melt-quenched amorphous Ta2O5-doped TiO2 (9.9 mol% Ta2O5) | ML-r²SCAN+rVV10 (remark: a learned potential made the glass) | E-modulus 116 GPa
rhombohedral Na2FeTeO6(2-1-13) surface in R3, from the bulk band edges | ML-r²SCAN | ionization potential (IP) 6.1 eV
Cs5PoAu3 in Fm-3m, temperature: 300 | ML-r²SCAN+rVV10 | mean κ_lat at 300 K with no phonon–isotope scattering (r2SCAN phonon BTE) 0.28 W/m-K
tetragonal Zn3Mn9O16 in P-4m2 | ML-r²SCAN, with HSE06's ε∞ | static dielectric constant 11
melt-quenched amorphous Al0.48B0.32Y0.2O1.5 | ML-r²SCAN (remark: a learned potential made the glass) | static dielectric constant 9
monoclinic ZnMnIn4Se8 in Cm | ML-r²SCAN+rVV10 | estimated bandgap energy 0.8 eV
ScPSe3S in P-1 | ML-r²SCAN+rVV10 | G 13 GPa
orthorhombic CoNi2Sn2Ge8Ru2 in Amm2 | ML-r²SCAN | estimated bandgap energy 0.0 eV